Formula & Space group & Case & Functional & Close anti-site pair energy [eV] \\
\hline
Sc$_3$FeAl$_3$Si$_2$ & P-62m & Al and Fe on each other's sites, charge: 0 & ML-r²SCAN & 1.41 \\
AgAlSe$_2$ & I-42d & Ag and Al on each other's sites, charge: 0 & ML-r2SCAN+rVV10 & 1.81 \\
Bi$_2$SiO$_5$ & Cmc2$_1$ & Bi and Si on each other's sites, charge: 0 & ML-r²SCAN & 2.48 \\
triclinic CaO₉P₃Rb & P1̄ & Ca–Rb antisite pair, charge: 0 & ML-r²SCAN & 1.56 \\
Li3Ti10Ni3 & P4/mmm & Ti and Ni on each other's sites, charge: 0 & ML-r²SCAN & 0.84 \\
CaZnAs & C2/m & Zn and Ca on each other's sites, charge: 0 & ML-r²SCAN & 2.40 \\
hexagonal TbMnO$_3$ & - & Mn and Tb on each other's sites, charge: 0 & ML-r²SCAN & 2.66 \\
IrCo & Pm-3m & Co and Ir on each other's sites, charge: 0 & ML-r²SCAN & 0.27 \\
Ga$_2$O$_2$(CN$_2$) & P-3m1 & N and O on each other's sites, charge: 0 & ML-r²SCAN & 2.07 \\
SnAs$_2$S$_4$ & R-3m & As and Sn on each other's sites, charge: 0 & ML-r2SCAN+rVV10 & 0.04 \\
SnNb2O7 & P21/c & Nb and Sn on each other's sites, charge: 0 & ML-r²SCAN & 0.81 \\
Ta$_3$VO$_4$ & Cmmm & Ta and V on each other's sites, charge: 0 & ML-r2SCAN+U & 0.38 \\
MgAlGa & P-62m & Ga and Mg on each other's sites, charge: 0 & ML-r²SCAN & 0.78 \\
Na$_2$NbAu$_6$ & P-31m & Na and Nb on each other's sites, charge: 0 & ML-r²SCAN & 1.00 \\
LaNiGe$_3$ & I4mm & La and Ni on each other's sites, charge: 0 & ML-r²SCAN & 4.99 \\
Zr3Ni4Si4 & Immm & Ni and Si on each other's sites, charge: 0 & ML-r²SCAN & 2.12 \\
Mg$_2$Al$_2$O$_5$ & Cm & Al and Mg on each other's sites, charge: 0 & ML-r²SCAN & 0.02 \\
CuSeCN & R3m & N and Se on each other's sites, charge: 0 & ML-r²SCAN & 1.44 \\
Be$_2$GeSiAs$_4$ & I-4 & Si and Ge on each other's sites, charge: 0 & ML-r2SCAN+rVV10 & -0.02 \\
Al$_2$Te$_2$O$_9$ & R-3c & Te and Al on each other's sites, charge: 0 & ML-r²SCAN & 3.04 \\
Ti$_2$ZnC MAX phase & - & Zn and Ti on each other's sites, charge: 0 & ML-r²SCAN & 2.93 \\
ZnZrP$_2$ & P3m1 & Zn and Zr on each other's sites, charge: 0 & ML-r²SCAN & 2.02 \\
ThZrNbSb & P2$_1$/m & Sb and Nb on each other's sites, charge: 0 & ML-r²SCAN & 1.09 \\
AlAs & P6$_3$mc & As and Al on each other's sites, charge: 0 & ML-r2SCAN+rVV10 & 3.43 \\
Mg$_3$Rh$_4$Al & R-3m & Rh and Mg on each other's sites, charge: 0 & ML-r²SCAN & 1.71 \\
Ag$_2$BeSnS$_4$ & I-4 & Be and Sn on each other's sites, charge: 0 & ML-r2SCAN+rVV10 & 1.10 \\
ThTiSi & I4/mmm & Th and Ti on each other's sites, charge: 0 & ML-r²SCAN & 1.87 \\
Ta$_3$Sn & P6$_3$/mmc & Ta and Sn on each other's sites, charge: 0 & ML-r²SCAN & 1.01 \\
(H$_3$O)$_2$MgZr$_2$(SO$_4$)$_6$·2H$_2$O & P1 & Mg and Zr on each other's sites, charge: 0 & ML-r2SCAN+rVV10 & 0.79 \\
NbP & I4$_1$md & P and Nb on each other's sites, charge: 0 & ML-r²SCAN & 7.51 \\
Fe$_6$GaIr & P4/mmm & Ga and Ir on each other's sites, charge: 0 & ML-r²SCAN & 0.06 \\
Bi2Se2S & R-3m & Bi and Se on each other's sites, charge: 0 & ML-r2SCAN+rVV10 & 2.42 \\